{"formula": "ZrSnY2O6", "sg": "R3", "xc": "ML-r²SCAN+rVV10", "predicted energy band gap [eV]": 2.9}
{"formula": "Mn8Pt2Ir", "sg": "C2/m", "xc": "ML-DFT-r2SCAN", "predicted energy band gap [eV]": 0.0}